Compound & Symmetry & Method & Resistivity times mean free path [×10⁻¹⁶ Ω m²] \\
\hline
TaGa$_3$Dy$_2$ & #8 & ML-DFT-r2SCAN & 24 \\
GaInLa$_3$ & #63 & ML-DFT-r2SCAN & 28 \\
Au$_5$Pt$_4$Sc & #2 & ML-DFT-r2SCAN & 15 \\
NiV$_2$TaN & #123 & ML-DFT-r2SCAN & 17 \\
ScAl2Te4 & P-42m & ML-r2SCAN+rVV10 & 36 \\
Sc$_9$Mg$_3$Sb$_2$P$_8$ & #97 & ML-r2SCAN+rVV10 & 40 \\
InNi$_4$Mo & #216 & ML-DFT-r2SCAN & 13 \\
SbInAg$_2$ & #194 & ML-DFT-r2SCAN & 17 \\